A fitted model's guesses for possibly hypothetical materials (not calculations):

ML-r²SCAN+rVV10 with HSE06 band edges run on film of RuP2 (010) on TcP3 (100) finished: valence offset (film less substrate) = -0.49 eV
ML-RPBE run on orthorhombic IrNi3Dy3 in Cmcm, orthorhombic, (021) slab finished: adsorption energy of O by RPBE = -1.88 eV
an ML model of the study of a defect (r²SCAN, against HSE06's band edges) run on monoclinic HfO2 in P21/c, monoclinic, H_i defect (remark: further charges may be stable) finished: defect's formation energy in mid-gap, under the growth that favours it = 1.08 eV
ML-r²SCAN+rVV10 run on BiInSe3 in Pnma, at 300 K finished: isotopically pure lattice thermal conductivity = 1.06 W/(m K)